Surrogate-model predictions

compound; case; theory; result
3C-SiC; Ni_i defect directly beside S occupying one C site; ML-predicted HSE06; binding energy for S_C(+2) + Ni_i(0) → S_C–Ni_i(+2) -0.03 eV
monoclinic ZrO2; substitutional Ca on the Zr site adjacent to the As-on-O substitution; estimated HSE06; charge-conserving binding energy for As_O(+2) + Ca_Zr(-2) → As_O–Ca_Zr(0) 1.46 eV